Task: estimate the ML-HSE result for amorphous As28Ge2Te65S5 (remark: a learned potential made the glass).
Answer: predicted gap without tail states 1.33 eV

Task: estimate the ML-r²SCAN result for glassy Zr49As21B23Cu7 (remark: a learned potential made the glass; the modulus is about 15% above a fully relaxed glass's).
Answer: Young modulus 126 GPa

Task: estimate the ML-r2SCAN+rVV10 result for amorphous Bi67Pb33 oxide (remark: a learned potential made the glass).
Answer: mass density ρm 8.24 g/cc

Q: What does ML-r2SCAN with HSE06 band edges give for Tb on Cd's site in Cd2SnGeP4 in I-4 (remark: further charges may be stable; 4f levels left out)?
A: The E(+1/0) - E_VBM is 1.42 eV.

Task: estimate the ML-RPBE result for the (110) face of Cr2Rh5 in C2/c, #15.
Answer: DFT-RPBE CO adsorption energy -1.79 eV

Q: What does ML-r2SCAN+rVV10 give for BaAg2InTe4 in I-42m, #121?
A: The formation energy from the elements is -0.67 eV atom⁻¹.

Task: estimate the ML-r²SCAN result for Ca and Cu on each other's sites in CaCu5 in P6/mmm, #191 (charge: 0).
Answer: energy required to interchange two atoms on nearby lattice sites 2.65 eV

Q: What does ML-r2SCAN with HSE06 band edges give for Zr6FeAl2 on Ge(001) (remark: this method failed a lab check)?
A: The φBn is 0.41 eV.

Q: What does ML-HSE give for the (0001) face of Ac4Ti3O12 in R-3, #148 (from the bulk band edges)?
A: The ionization energy is 5.88 eV.

Task: estimate the ML-r2SCAN+rVV10 with HSE06 band edges result for the triclinic CaGe2O5 (010)/tetragonal CuGaSe2 (110) interface.
Answer: valence band step from CuGaSe2 to CaGe2O5 -3.41 eV

Q: What does ML-r²SCAN give for the (11-2) face of In13P5 in C2/m, #12?
A: The H adsorption energy (r2SCAN) is 0.08 eV.

Q: What does ML-r2SCAN+rVV10 give for melt-quenched amorphous Ta63C31Si6 (mass density 2.475 g cm⁻³) (remark: a learned potential made the glass)?
A: The formation energy per atom is -0.14 eV atom⁻¹.

Q: What does ML-HSE give for the (010) face of C6F8Cl2O4Zn2 in P2_1/c, #14 (from the bulk band edges)?
A: The ionization energy is 8.14 eV.

Task: estimate the ML-r2SCAN+rVV10 result for orthorhombic P (010) deposited on cubic CaS (100) (remark: this method failed a lab check).
Answer: work of separation (WoS) 0.36 J m-2

Task: estimate the ML model of a dielectric-dependent hybrid+SOC result for β-Al0.75In0.5Ga0.75O3/β-Al0.25Ga1.75O3 on β-Al0.75Ga1.25O3(010) (remark: this method failed a lab check).
Answer: valence band step from β-Al0.25Ga1.75O3 to β-Al0.75In0.5Ga0.75O3 0.08 eV

Task: estimate the ML-r2SCAN with HSE06 band edges result for GdSi on ZnSe(110) (remark: this method failed a lab check; 4f levels left out).
Answer: φBn 0.51 eV

Task: estimate the ML-r²SCAN result for glassy 34.2B2O3–49.7SiO2–16.1ZrO2 (mol%) (remark: a learned potential made the glass).
Answer: static relative permittivity εr 4.78

Q: What does ML-r²SCAN give for Cr3Zn on amorphous Al2O3 (remark: a learned potential made the glass)?
A: The work of separation W_sep without relaxation is 1.33 J m-2.

Q: What does an ML model of a dielectric-dependent hybrid+SOC give for the LaxY1−xScO3 (x = 0.5)/PbZrxHf1−xO3 (x = 0.75) heterojunction on a (001) K0.5Na0.5NbO3 substrate (remark: this method failed a lab check)?
A: The valence band step from PbZr0.75Hf0.25O3 to La0.5Y0.5ScO3 is -0.74 eV.

Q: What does ML-r²SCAN give for SrVO3/AlN (000-1)?
A: The interfacial energy γ is -1.91 J m-2.

Task: estimate the ML-r²SCAN result for Fe4VSn2 in R-3m, #166.
Answer: plasma frequency ωp 3.28 eV

Q: What does ML-r2SCAN+rVV10 with HSE06 band edges give for a S vacancy (V_S) in Pd3As2S8 in P-3m1, #164 (at the chemical potential limit most favorable to the defect) (remark: further charges may be stable)?
A: The defect formation energy at mid-gap is 0.74 eV.

Task: estimate the ML-r²SCAN result for La2O2(CN2) (lanthanum dioxymonocyanamide) in I-4m2, #119.
Answer: static dielectric constant κ 13.6

Task: estimate the ML-r2SCAN+rVV10 result for glassy As27Ge23Te50 (remark: a learned potential made the glass).
Answer: Young modulus 22.6 GPa

Q: What does ML-r2SCAN+rVV10 give for Ac3V2BiTe10 in P-1, #2 (remark: without LO-TO splitting)?
A: The highest-frequency Γ mode without LO–TO splitting is 231 cm-1.

Q: What does ML-r2SCAN with HSE06 band edges give for Cl on Cu's site in Cu2OCl2 in Fddd (remark: further charges may be stable)?
A: The E(0/-1) - E_VBM is 1.78 eV.

Q: What does ML-HSE give for Cu in an interstitial position (Cu_i) in Y2(GeN2)3 in C2/m, #12 (remark: further charges may be stable)?
A: The E(0/-1) - E_VBM is 2.94 eV.

Task: estimate the ML-r²SCAN result for C15 SrRh2.
Answer: plasma frequency ωp 4.30 eV

Task: estimate the ML-r²SCAN result for glassy 22.6In2O3–37SnO2–14.4Ga2O3–26ZrO2 (mol%) (remark: a learned potential made the glass).
Answer: static relative permittivity εr 15.9

Task: estimate the ML-r2SCAN+rVV10 result for Cmc21 WP2(010) on R-3c IrF3(01-12) (remark: this method failed a lab check).
Answer: work of separation (WoS) 1.57 J m-2

Q: What does ML-r²SCAN give for KLiN2H4S2O6 in P21?
A: The average electron effective mass is 0.58 mₑ.

Task: estimate the ML-r2SCAN+rVV10 with HSE06 band edges result for Au on Ag's site in AgAlSe2 in I-42d (remark: further charges may be stable).
Answer: E(0/-1) - E_VBM 2.08 eV